Estimates for ideal, clean interfaces

Compound & Functional & Remark & Work of separation [J/m²] \\
\hline
Zn(0001) on BaF2(111) (fluorite structure) & ML-r2SCAN+rVV10 & this method failed a lab check: a work of adhesion's change between two substrates & 0.36 \\
hexagonal TiSe (101̄0)/cubic PbSe (100) stack & ML-r2SCAN+rVV10 & this method failed a lab check: work of separation & 0.44 \\
cubic Ca (111)/zircon-type HfSiO₄ (100) stack & ML-r2SCAN+rVV10 & this method failed a lab check: work of separation & 1.41 \\
cubic LaNi₂ (111)/tetragonal ZrO₂ (001) stack & ML-r2SCAN+rVV10 & this method failed a lab check: work of separation & 1.61 \\
trigonal GeO₂ (101̄0)/chalcopyrite AgAlTe₂ (101) stack & ML-r2SCAN+rVV10 & - & 1.72 \\
Fm-3m Ag(110) on P63/mmc Zr(0001) & ML-r2SCAN+rVV10 & - & 2.92 \\
β-W (111)/tetragonal Nb₄N₅ (100) stack & ML-r2SCAN+rVV10 & - & 4.39 \\
TiSi₂ (010) (Cmcm)/cubic ScAl₃ (100) stack & ML-r2SCAN+rVV10 & - & 2.86 \\
cubic Li₂S (110)/orthorhombic La₂TiO₅ (001) stack & ML-r2SCAN+rVV10 & - & 1.33 \\
hexagonal Zr₅Ge₃ (0001)/orthorhombic Cs₂Se₃ (110) stack & ML-r2SCAN+rVV10 & this method failed a lab check: work of separation & 2.18 \\
tetragonal Ta₃B₂ (100)/cubic SiC₂N₄ (110) stack & ML-r2SCAN+rVV10 & this method failed a lab check: work of separation & 1.18 \\
Fm-3m La(110) on Fm-3m ErSb(100) & ML-r2SCAN+rVV10 & - & 1.59 \\
cubic RhSi (110)/hcp Lu (101̄0) stack & ML-r2SCAN+rVV10 & - & 3.41 \\
hexagonal Zn (101̄0)/hexagonal Pt₂B (0001) stack & ML-r2SCAN+rVV10 & - & 3.23 \\
tetragonal CoGa₃ (100)/orthorhombic BaAu₂P₄ (011) stack & ML-r2SCAN+rVV10 & this method failed a lab check: work of separation & 1.69 \\
tetragonal Zr₅Te₄ (110)/monoclinic TiO (001) stack & ML-r2SCAN+rVV10 & - & 1.54 \\
CrB-type TaB (010)/cubic RbI (110) stack & ML-r2SCAN+rVV10 & this method failed a lab check: work of separation & 0.58 \\
P63/mmc RhTe(10-11) on Im-3m Nb(100) & ML-r2SCAN+rVV10 & - & 4 \\
trigonal CaMg₂Bi₂ (101̄1)/trigonal CaMg₂Sb₂ (101̄1) stack & ML-r2SCAN+rVV10 & - & 1.05 \\
interface between Be (0001) and Sc-ended ScB₂ (112̄1) (aluminium diboride type) & ML-r2SCAN+rVV10 & this method has passed no lab check, and failed one on pairs that react & 1.9 \\
trigonal Tm₂O₂S (0001)/SiC (100) (F4̄3m) stack & ML-r2SCAN+rVV10 & - & 2.35 \\
Pm-3m CoAl(100) on Fd-3m CoAl2O4(110) & ML-r2SCAN+rVV10 & this method failed a lab check: work of separation & 2.42 \\
P63/mmc WB2(0001) on Cmcm Zr3AlN(001) & ML-r2SCAN+rVV10 & - & 4.07 \\
P-6m2 MoP(10-11) on P42/mnm Ti2N(110) & ML-r2SCAN+rVV10 & - & 4.48 \\